Crystal, Space group, Theory, Result
orthorhombic La3Se4Sr, #65, ML-r²SCAN+rVV10, shear wave velocity 2.45 km/s
BaCa3AlCuTe6, P-4m2, ML-r²SCAN+rVV10 and r²SCAN, "maximum harvesting FOM (e31,f)²/(ε_0ε_r) 1.10 GPa"
monoclinic AgMo2NdO8, #12, ML-r²SCAN, F_vib including zero-point energy at 1000 K -251 meV/atom
triclinic Al2CsSe6Y3, #2, ML-DD-r²SCANH with spin-orbit coupling, DD-r2SCANH minimum direct gap minus fundamental gap 0.108 eV